Estimates for ideal, clean interfaces

Calculations on C2/m CuAl(001) on a Fm-3m Na2Se(111) substrate with ML-predicted r2SCAN+rVV10 (remark: this method failed a lab check: work of separation) yield a work of separation W_sep of 0.76 J m-2.

Calculations on Pnnm RuSb2(010) on a Pm-3m Ca3SnO(110) substrate with ML-predicted r2SCAN+rVV10 yield a work of separation W_sep of 1.35 J m-2.

With ML-predicted r2SCAN+rVV10, we obtain for a Pd(001)/Y-terminated YB2(11−21) (aluminium diboride type) stack (remark: this method has passed no lab check, and failed one on pairs that react) a work of separation W_sep of 3.67 J m-2.

Calculations on P212121 GeF2(100) on a R-3c NaNO3(10-14) substrate with ML-predicted r2SCAN+rVV10 yield a work of separation W_sep of 0.3 J m-2.

Calculations on P63/mmc Zr2InN(0001) on a P4/nmm BaZrN2(001) substrate with ML-predicted r2SCAN+rVV10 (remark: this method failed a lab check: work of separation) yield a work of separation W_sep of 1 J m-2.

With ML-predicted r2SCAN+rVV10, we obtain for I4/mmm MoSi2(110) on a Fm-3m Rb2S(111) substrate (remark: this method failed a lab check: work of separation) a work of separation W_sep of 0.38 J m-2.

Calculations on I-4 Zr3Te(110) on a Pmmn Cu3Al(021) substrate with ML-predicted r2SCAN+rVV10 yield a work of separation W_sep of 3.28 J m-2.

With ML-predicted r2SCAN+rVV10, we obtain for F-43m InP(110) on Fm-3m Rb2O(110) a work of separation W_sep of 0.96 J m-2.